Estimates, from a fitted model

Table. ML-estimated fundamental gap [eV].
Be2NBr: 4.9
KLa0.3Y0.7TiO4: 3.9
Mn0.1Hg0.9S: 1.6
SrIn2Si0.08Ge3.92Ir4: 0.24
Sr3CuSbS2Cl9: 2.3
Sb0.8Y0.2Se2: 1.0
BaSm2Se4 (space group Pnma): 2.2
LaMgTeO: 2.2